| compound | functional | valence offset (film less substrate) [eV] |
|---|---|---|
| hexagonal molybdenum ditelluride (0001)/PbFCl-type calcium hydride bromide (001) | ML-r2SCAN+rVV10 with HSE06 band edges | 2.2 |